Learned estimates of DFT results.

Compound  Symmetry  Method  Remark  Highest-frequency Γ mode without LO–TO splitting [cm⁻¹]
Li2V(PO4)F2  Pna21  ML-r2SCAN+U  without LO-TO splitting  1113
InScS3  Ama2  ML-r2SCAN+rVV10  without LO-TO splitting  366
Ti2Cu5TeAs5  P63mc  ML-r2SCAN+rVV10  without LO-TO splitting  305
RbNp₄NbNi₂O₁₅  P2₁  ML-DFT-r2SCAN  without LO-TO splitting  784